Neural-network predictions for real and hypothetical materials (not simulated directly).

ML-r2SCAN+rVV10 run on BS2Sc4 [R-3m] finished: bulk modulus = 84 GPa